Values estimated by a neural network for known or invented materials (not first-principles results)

- amorphous Ga25Ge17Te51S7: ML-r²SCAN+D3 (remark: a learned potential made the glass) formation energy E_f -0.19 eV/atom
- amorphous Ge36Si17S47: ML-r²SCAN+D3 (remark: a learned potential made the glass) formation energy E_f -0.27 eV/atom
- amorphous Sb29Se52Te19: ML-r²SCAN+D3 (remark: a learned potential made the glass) formation energy E_f -0.08 eV/atom
- amorphous Si0.57La0.24Mg0.19O0.953N0.491: ML-r²SCAN (remark: a learned potential made the glass) formation energy E_f -2.47 eV/atom
- amorphous La58Si42 oxynitride with 8% N: ML-r²SCAN (remark: a learned potential made the glass) formation energy E_f -3.27 eV/atom
- amorphous Sb61Ta29Mg10 oxide: ML-r²SCAN (remark: a learned potential made the glass) formation energy E_f -2.20 eV/atom
- amorphous 74.2SiO2-23.9Ta2O5-1.9Al2O3 (mol%): ML-r²SCAN (remark: a learned potential made the glass) formation energy E_f -2.93 eV/atom
- amorphous Ge14Si18Se48Sb20: ML-r²SCAN+D3 (remark: a learned potential made the glass) formation energy E_f -0.19 eV/atom
- amorphous 27.4La2O3-45.9SiO2-26.8MgO (mol%): ML-r²SCAN (remark: a learned potential made the glass) formation energy E_f -3.33 eV/atom
- amorphous 71SiO2-20SrO-9MgO (mol%): ML-r²SCAN (remark: a learned potential made the glass) formation energy E_f -3.02 eV/atom
- amorphous S oxynitride with 40% N: ML-r²SCAN (remark: a learned potential made the glass) formation energy E_f -1.31 eV/atom
- amorphous Sc46Sb40Mg14 oxide: ML-r²SCAN (remark: a learned potential made the glass) formation energy E_f -2.71 eV/atom